Values estimated by a neural network for possibly hypothetical materials (not simulated directly).

[ML-r2SCAN meta-GGA] CaScAu2 (space group Fm-3m): plasma frequency = 6.02 eV
[ML-r2SCAN meta-GGA] cubic ZrAgAuZn (space group F-43m): plasma frequency = 4.37 eV
[ML-r2SCAN meta-GGA] trigonal Hf4U9Sn9N2 (space group P3m1): plasma frequency = 1.31 eV
[ML-r2SCAN meta-GGA] tetragonal V2Cr2Mo12H2W (space group I-4m2): plasma frequency = 4.60 eV
[ML-r2SCAN meta-GGA] orthorhombic Y7Al2Te2 (space group Imm2): plasma frequency = 1.61 eV
[ML-r2SCAN meta-GGA] tetragonal Ca12Y2Fe4Ir3 (space group I41/amd): plasma frequency = 1.58 eV
[ML-r2SCAN+rVV10] WMoTeS3 (space group P3m1): plasma frequency = 0.54 eV
[ML-r2SCAN meta-GGA] Zr4Si6Ge3Ir8 (space group P1): plasma frequency = 2.05 eV
[ML-r2SCAN meta-GGA] orthorhombic LaPtCu (space group Amm2): plasma frequency = 3.33 eV
[ML-r2SCAN meta-GGA] orthorhombic SrBeSi5 (space group Cmc21): plasma frequency = 3.00 eV
[ML-r2SCAN meta-GGA] Ta2YbCu (space group R3c): plasma frequency = 2.88 eV
[ML-r2SCAN+rVV10] orthorhombic Tb6SnTe3O2 (space group Cmm2): plasma frequency = 2.13 eV
[ML-r2SCAN meta-GGA] hexagonal Y3AgMg3Ge2 (space group P63/mmc): plasma frequency = 1.97 eV
[ML-r2SCAN meta-GGA] monoclinic Ba2NiGe2 (space group C2/m): plasma frequency = 2.29 eV
[ML-r2SCAN meta-GGA] orthorhombic YAuZn3 (space group Cmcm): plasma frequency = 5.33 eV
[ML-r2SCAN meta-GGA] triclinic Ca3IrZn (space group P1): plasma frequency = 2.63 eV
[ML-r2SCAN meta-GGA] orthorhombic Ca3Zn (space group Cmcm): plasma frequency = 3.32 eV
[ML-r2SCAN+rVV10] Ag3MoSe4 (space group P-43m): plasma frequency = 1.36 eV
[ML-r2SCAN meta-GGA] MgPt5Al4 (space group P4/mmm): plasma frequency = 6.82 eV
[ML-r2SCAN meta-GGA] Hf4Zr13In3 (space group I-43m): plasma frequency = 1.75 eV
[ML-r2SCAN meta-GGA] monoclinic Ti4Ta2Sn3Mn3 (space group C2/c): plasma frequency = 2.10 eV
[ML-r2SCAN meta-GGA] monoclinic MgZr2C (space group Cm): plasma frequency = 2.86 eV
[ML-r2SCAN meta-GGA] ZrMn3MoC3Se (space group Pnma): plasma frequency = 1.81 eV
[ML-r2SCAN, from the Fermi surface] Co10Ni2Mo12Ir9 (space group P4mm): mean plasma frequency = 3.41 eV
[ML-r2SCAN meta-GGA] monoclinic V3Co8Sn9Rh4 (space group C2/c): plasma frequency = 1.58 eV
[ML-r2SCAN meta-GGA] MgAgSn (space group I4/mmm): plasma frequency = 6.78 eV
[ML-r2SCAN meta-GGA] hexagonal Mg3Ir3Zn2B (space group P-62m): plasma frequency = 4.06 eV
[ML-r2SCAN+rVV10, from the Fermi surface] tetragonal Hf3Se2 (space group I4/mmm): mean plasma frequency = 3.46 eV
[ML-r2SCAN meta-GGA] EuPtSb (space group Pnma): plasma frequency = 2.51 eV
[ML-r2SCAN meta-GGA] tetragonal BaLaGa (space group P4/nmm): plasma frequency = 1.26 eV
[ML-r2SCAN meta-GGA] Hf5Ti5Sn6 (space group Amm2): plasma frequency = 2.12 eV
[ML-r2SCAN meta-GGA] Na5Mn15Ir12Pd8 (space group Cmme): plasma frequency = 2.16 eV